Machine-learning estimates (not first-principles results):

ML-r2SCAN+rVV10 gives bilayer ZrVS4 (remark: this method failed a lab check) a work of separation of 0.32 J/m².
an ML model of a learned potential gives Y-Si-Al-O-N glass (cation ratio Y:Si:Al = 49:43:8, N/(N+O) = 0.12) a density of 4.0 g/cm³.
ML-r2SCAN predicts that Ce2Ni3Si5 (Ibam) has a plasma energy in r2SCAN of 2.2 eV.
ML-r2SCAN predicts that crystalline MnN on top of a-HfSiO4 (remark: a learned potential made the glass) has a unrelaxed work of separation of 1.0 J/m².
ML-r2SCAN+rVV10 gives the trigonal ZrS2 (0001)/tetragonal NbP (001) interface (remark: this method failed a lab check) a work of separation of 2.4 J/m².
ML-r2SCAN predicts that (Ge,Tl)O_x-inserted amorphous SiO2/HfO2 (inserted cations: 50% Ge, 50% Tl) (remark: a learned potential made the glass; this method failed a lab check; the HfO2 is largely crystalline) has a threshold shift of -0.81 V.
ML-r2SCAN+rVV10 predicts that Hf-Al-O-N glass (cation ratio Hf:Al = 51:49, N/(N+O) = 0.2) (remark: a learned potential made the glass) has a density of 7.0 g/cm³.
ML-HSE06 predicts that LiCr3S5 (Pna21) has an estimated band gap of 2.0 eV.
ML-RPBE predicts that the YbNi2As2 (201) surface (P4/nmm) has an adsorption energy of H by RPBE of -0.2 eV.
ML-r2SCAN with HSE06 band edges gives the GdSi/ZnO (0001) contact (remark: this method failed a lab check; 4f levels left out) an electron barrier of -0.7 eV.
ML-r2SCAN gives Zr6Sc2TaC8 (C2/m) a bulk modulus of 209 GPa.
ML-r2SCAN gives Ca3SnTe4 (R-3m) (temperature: 300) a mean lattice thermal conductivity with one isotope of each element at 300 K by the Boltzmann equation in r2SCAN of 1.8 W/(m K).
ML-r2SCAN+rVV10 gives the Ba2AlBi2 (100) surface (Cmc21) a surface energy of 0.6 J/m2.
ML-HSEsol predicts that SmBi2GeNbO9 (P21) has a static permittivity of 37.
ML-r2SCAN gives the Mg2NbN3 (001) surface (C2/m) (from the bulk band edges) an ionization energy of 4.0 eV.
ML-r2SCAN+rVV10 gives Ta(110) on Sn-ended CaSnO3(010) (orthorhombic perovskite structure) (remark: this method failed a lab check) a work of separation of 4.0 J/m².
ML-HSE06 gives LuY4S6 (Cmcm) an estimated band gap of 0.0 eV.
ML-r2SCAN predicts that FeAl4 (Pnnm) (remark: without LO-TO splitting) has a top optical phonon of 456 cm-1.
ML-r2SCAN gives LiCr2S4 (Fd-3m) a phonon-limited resistivity at 300 K of 110 μΩ cm.
ML-r2SCAN+rVV10 gives HfBOx glass (Hf:B = 55:45) (remark: a learned potential made the glass) a formation energy of -3.2 eV/atom.
ML-HSE06 predicts that PdWO4 (P2/c) has an estimated band gap of 2.4 eV.
ML-r2SCAN gives Zr3Al on top of a-HfO2 (remark: a learned potential made the glass) a unrelaxed work of separation of 3.3 J/m².
ML-r2SCAN+rVV10 with HSE06 band edges predicts that an In-for-Sn substitution (InSn) in Ba5SnTe6 (C2/m) (remark: further charges may be stable) has a transition level above valence band (+1/0) of 0.9 eV.
ML-r2SCAN gives the PuMnGe (120) surface (Pmn21) a work function of 3.4 eV.